## Li3Pd2Ga (space group I41/amd, No. 141)
ML-HSE06 results
predicted band gap: 0.00 eV

## ZrAs8O18 (space group C2/c, No. 15)
ML-HSE06 results
predicted band gap: 5.10 eV

## Nb3V3Si2 (space group R32, No. 155)
ML-HSE06 results
predicted band gap: 0.00 eV

## Li2BeAl4Te8 (space group I-43d)
ML-HSE06 results
predicted band gap: 2.73 eV

## Cs3(O2)Br (space group P4/mmm)
ML-HSE06 results
predicted band gap: 2.64 eV

## ordered In0.0625Ga0.5Al0.4375As (space group I-42m, No. 121)
ML-HSE06 results
predicted band gap: 1.84 eV

## ordered Ba0.5Sr0.5Zn2MoN4 (space group P-1, No. 2)
ML-HSE06 results
predicted band gap: 2.97 eV

## silver hexafluorotantalate (space group C2/m, No. 12)
ML-HSE06 results
predicted band gap: 5.33 eV

## RbZnBr3 (space group Pm-3m, No. 221)
ML-HSE06 results
predicted band gap: 1.82 eV

## GeO2Br2·3H2O (space group P21/c)
ML-HSE06 results
predicted band gap: 4.59 eV

## CuMgCrTe3 (space group P63mc, No. 186)
ML-HSE06 results
predicted band gap: 0.21 eV

## AgSnPdF5 (space group C2/c, No. 15)
ML-HSE06 results
predicted band gap: 2.35 eV

## YAuP (space group P63/mmc, No. 194)
ML-HSE06 results
predicted band gap: 0.00 eV

## Ti3TaLa3O13 (space group R3)
ML-DD-RSH-CAM with spin-orbit coupling results
predicted band gap: 5.26 eV

## PuSn2O6 (space group C2/m, No. 12)
ML-HSE06 results
predicted band gap: 2.93 eV

## Cu3Cd2Ga (space group P4132, No. 213)
ML-HSE06 results
predicted band gap: 0.00 eV

## Y2NiPtO6 (space group P21/c, No. 14)
ML-HSE06 results
predicted band gap: 3.55 eV

## C20H32Ag2N6O6P2 (space group P-1)
ML-HSE06 results
predicted band gap: 3.94 eV

## ordered Mg0.6Hg0.4S (space group P21, No. 4)
ML-DD-r2SCANH with spin-orbit coupling results
predicted band gap: 3.09 eV

## V3Te2 (space group I4/mmm, No. 139)
ML-HSE06 results
predicted band gap: 0.00 eV

## Ca2Ga2GeSe7 (space group P21, No. 4)
ML-DD-r2SCANH with spin-orbit coupling results
predicted band gap: 2.87 eV

## Sr3U2N6 (space group C2/m)
ML-HSE06 results
predicted band gap: 2.32 eV

## KRu(NH3)6(ClO4)2Cl2 (space group R-3, No. 148)
ML-HSE06 results
predicted band gap: 2.83 eV

## Hg2MgTe3 (space group Imm2, No. 44)
ML-HSE06+D3 results
predicted band gap: 0.99 eV

## TlGeS3 (space group P-31m, No. 162)
ML-HSE06 results
predicted band gap: 1.39 eV

## BiAg3F6 (space group P21/c, No. 14)
ML-HSE06 results
predicted band gap: 3.87 eV

## HfTi5C5 (space group Cmme, No. 67)
ML-HSE06 results
predicted band gap: 0.00 eV

## Ba2MnC6 (space group R-3m)
ML-GW (G₀W₀@r2SCAN) results
predicted band gap: 0.79 eV

## C5H13NO (space group P212121, No. 19)
ML-HSE06 results
predicted band gap: 6.96 eV

## Y2Mn2Te5 (space group P-4m2, No. 115)
ML-HSE06 results
predicted band gap: 1.10 eV

## Zn3FeTe3S2O18 (space group P3m1, No. 156)
ML-HSE06 results
predicted band gap: 2.98 eV

## RaSn2F10 (space group C2/c, No. 15)
ML-HSE06 results
predicted band gap: 6.88 eV